Machine-learning estimates, not calculations

{"formula": "Mo₃Ga(111) (Pm3̄n) on La₂O₂S(0001) (P3̄m1)", "xc": "ML-r2SCAN+rVV10", "remark": "this method failed a lab check: work of separation", "W_sep [J m-2]": 2.53}
{"formula": "W(110)–wurtzite-type GaN(112̄0) interface", "xc": "ML-r2SCAN+rVV10", "remark": "this method failed its lab check", "W_sep [J m-2]": 3.13}
{"formula": "P63/mmc C(0001) on R-3m PdCoO2(01-12)", "xc": "ML-r2SCAN+rVV10", "W_sep [J m-2]": 0.41}
{"formula": "I4/mmm TaNi2(112) on Pnma SrCaGe(101)", "xc": "ML-r2SCAN+rVV10", "remark": "this method failed a lab check: work of separation", "W_sep [J m-2]": 2.22}
{"formula": "GaSb(110) (F4̄3m) on Cu₃VS₄(110) (P4̄3m)", "xc": "ML-r2SCAN+rVV10", "W_sep [J m-2]": 0.73}
{"formula": "InSb(111)A (F4̄3m) on CaI₂(0001) (P3̄m1)", "xc": "ML-r2SCAN+rVV10", "W_sep [J m-2]": 0.22}
{"formula": "Zr(0001) on TiO2-ended BaTiO3(001) (cubic perovskite structure)", "xc": "ML-r2SCAN+rVV10", "remark": "this method failed a lab check: a work of adhesion's change between two substrates", "W_sep [J m-2]": 3.29}
{"formula": "RuAl₂(001) (Fddd) on AgScSe₂(101̄2) (P3̄m1)", "xc": "ML-r2SCAN+rVV10", "W_sep [J m-2]": 1.39}
{"formula": "Pm-3m HoTl(110) on Pm-3m NbO(110)", "xc": "ML-r2SCAN+rVV10", "W_sep [J m-2]": 2.36}
{"formula": "TaAs₂(101̄) (C2/m) on Ba₂ZrO₄(110) (I4/mmm)", "xc": "ML-r2SCAN+rVV10", "remark": "this method failed a lab check: work of separation", "W_sep [J m-2]": 0.8}
{"formula": "TiRu(110) (Pm3̄m) on ZrO₂(100) (P4₂/nmc)", "xc": "ML-r2SCAN+rVV10", "remark": "this method failed a lab check: work of separation", "W_sep [J m-2]": 2.15}
{"formula": "CoSn₂(100) (I4/mcm) on NbIr₃(110) (Pm3̄m)", "xc": "ML-r2SCAN+rVV10", "W_sep [J m-2]": 3.55}